Estimates, from a fitted model

For each compound: ML-estimated modulus of rigidity [GPa]; ML-estimated Debye temperature Θ_D [K]; ML-estimated volume per atom [Å³]; ML-estimated modulus of compression [gigapascals]; ML-estimated Young modulus [GPa]
Ti0.6Mn0.4 = 59, 425, 14.86, 130, 150
SrDy2Ga2O7 = 77, 478, 12.51, 160, 200
NaTi3Cl13 = 6.7, 183, 26.9, 11, 17
Ru6Ag7F31 = 13, 209, 14.23, 35, 34
PtNi2Sb9 = 40, 240, 23.7, 90, 110
AlGeMo2 = 90, 371, 14.97, 190, 230
Al1.9Ga2.1Bi2O9 = 62, 425, 12.27, 110, 160
RhNbV (Im-3m, No. 229) = 75, 356, 15.03, 220, 210
BaW3O10 = 42, 308, 13.46, 74, 110
CaSr2Ga2P4 = 34, 326, 23.5, 56, 80
Al3CrSe6 = 21, 244, 23.7, 36, 53
Ni4Sb4.37Sn7.63 = 38, 249, 22.0, 80, 100
Cd2H2PtO5 = 33, 295, 10.99, 100, 90
Mn2.61Si0.39Pb = 39, 239, 16.91, 61, 100
Gd2Al3Nb4B3 = 90, 414, 16.33, 130, 210
HoCd2 = 32, 219, 23.8, 63, 80
AlGa3Ni3Ag2 = 48, 305, 14.09, 120, 130
Ti3Si2Ge = 90, 589, 15.24, 140, 240
CrFe2S6 = 53, 432, 16.25, 80, 130
CsAs2F7 = 7.4, 174, 18.27, 12, 18
Sr2MgFe2O6 = 59, 455, 12.93, 130, 150
Li0.8Eu0.2 = 5.0, 198, 27.1, 12, 12
Ba3Y2Sn2F20 = 27, 299, 14.81, 49, 66
GdRe5 = 90, 263, 17.01, 240, 250